Compound; Space group; Theory; Surface formation energy [J/m^2]
La7B3Pb6O15(210) slab; P4mm; ML-r²SCAN+rVV10; 0.95
LaSb(10-11) slab; P-6m2; ML-DFT-r2SCAN; 0.74